Output of a DFT surrogate for possibly hypothetical materials:

formula & space group & system & method & remark & result \\
\hline
IrW3Si4 & R3, no. 146 & - & ML-DFT-r2SCAN & - & bulk elastic modulus 244 GPa \\
PdMoScY2O8 & P2_1/c, no. 14 & - & ML-DFT-r2SCAN & - & high-frequency dielectric constant 6.7 \\
SiGe (90.625% Ge)–SiSn (12.5% Sn) heterointerface, strained to Si (110) & - & - & ML-HSE06+SOC & this method failed a lab check & conduction-band offset (Si0.875Sn0.125 minus Si0.09375Ge0.90625) -0.3 eV \\
film of CuZn(110) on Li3PO4(110) & - & - & ML-r²SCAN+rVV10 & this method failed a lab check & work of interfacial separation per unit area 0.4 J m-2 \\
Zn2MgTeSe2 & Cmc2_1, no. 36 & (0 1 0)-oriented surface & ML-r²SCAN+rVV10 & - & IP 6.0 eV \\
CaGeP2 & I-42d, no. 122 & (1 1 0)-oriented surface & ML-RPBE & - & H adsorption energy (RPBE) 0.0 eV \\
amorphous In-Y-O (cation ratio In:Y = 81:19) & - & - & ML-DFT-r2SCAN & a learned potential made the glass & DC dielectric constant 17 \\
Mg3Ra2Br8F34 & R3m, no. 160 & - & ML-r²SCAN+rVV10 & - & bulk elastic modulus 26 GPa \\
amorphous Si59Al41 oxynitride with 42% N & - & - & ML-r²SCAN with HSE06's shift & a learned potential made the glass; this method failed a lab check & estimated band gap energy by the Tauc method 5.2 eV \\
cubic SiGe(110) covered by rock-salt NiO(100) & - & - & ML-r²SCAN+rVV10 & this method failed a lab check & interface separation energy 1.0 J m-2 \\
SrNb3B4 & Pmmm, no. 47 & - & ML-DFT-r2SCAN & - & estimated bandgap 0.0 eV \\
TlCdPoBi2Cl7 & P63 & - & ML-r²SCAN+rVV10 & - & estimated bandgap 2.1 eV \\
NbSc4Sb5 & I4/mmm, no. 139 & (1 0 0)-oriented surface & ML-DFT-r2SCAN & - & surface energy 0.6 J m-2 \\
Fe12Lu5C2N6 & P-1, no. 2 & - & ML-r²SCAN, quasi-harmonic to first order & - & average linear CTE at room temperature (r2SCAN) 8 ppm/K \\
Fm-3m RbF(100) on Cc Cu2SnS3(010) & - & - & ML-r²SCAN+rVV10 with HSE06 band edges & - & valence-band offset (RbF minus Cu2SnS3) -3.4 eV \\
LaSr on amorphous ZrO2 & - & - & ML-DFT-r2SCAN & a learned potential made the glass; this method failed a lab check & gate electrode EWF 3.6 eV \\
Sc3HfSiO16P3 & P-4m2, no. 115 & neutral O-site vacancy, O-rich regime & ML-DFT-r2SCAN & - & energy of formation 4.6 eV \\
Sn2RhInSr & P4/nmm, no. 129 & interchange of one In atom and one Rh atom, charge: 0 & ML-DFT-r2SCAN & - & formation energy of a close antisite pair 1.2 eV \\
half-Heusler copper manganese antimonide & - & (1 0 0)-oriented surface & ML-DFT-r2SCAN & - & vacuum work function 4.1 eV \\
V3Pd in contact with 4H-SiC(000-1) & - & - & ML-r²SCAN with HSE06 band edges & this method failed a lab check & electron barrier height 1.2 eV \\
In2SrCa2O6 & C2/m, no. 12 & (0 1 0)-oriented surface & ML-DFT-r2SCAN & - & surface energy 1.0 J m-2 \\
amorphous B-Si-La-O-N (cation ratio B:Si:La = 36:34:30, N/(N+O) = 0.17) & - & - & ML-r²SCAN+rVV10 & a learned potential made the glass & Young's modulus E 73 GPa \\
Ag3Rb2FrSb2 & Pnnm, no. 58 & - & ML-r²SCAN+rVV10 & - & electron band mass 0.4 mₑ \\
Mn3ZnCl8 & R-3m, no. 166 & - & ML-r²SCAN+U+rVV10 & - & estimated bandgap 3.9 eV \\
Co3PdSr & I4mm, no. 107 & - & ML-PBEsol+SOC & - & electrical resistivity at 300 K 17 μΩ·cm \\
Mg3Sn on amorphous ZrO2 & - & - & ML-DFT-r2SCAN & a learned potential made the glass & unrelaxed W_sep 1.9 J m-2 \\
amorphous Si48Ge26Te26 & - & - & ML-r²SCAN+D3 & a learned potential made the glass & ΔE_f 0.0 eV per atom \\
Rh5Sc3Si2 & P4/mbm, no. 127 & (2 0 1)-oriented surface & ML-DFT-r2SCAN & - & vacuum work function 4.1 eV \\
Co2Ge3S3 & R-3 & Br on S's site, in the growth that favours it most & ML-r²SCAN with HSE06 band edges & further charges may be stable & formation energy with the Fermi level at midgap 1.8 eV \\
PbCa3Se4 & R-3m, no. 166 & - & ML-r²SCAN+rVV10 & - & elastic shear modulus 34 GPa \\
Be2P3Cl3O3F28 & P6_3, no. 173 & - & ML-r²SCAN+rVV10 & - & electron band mass 28 mₑ \\
BeZnCl4 & Cmce & - & ML-r²SCAN+rVV10 & - & electron band mass 0.5 mₑ \\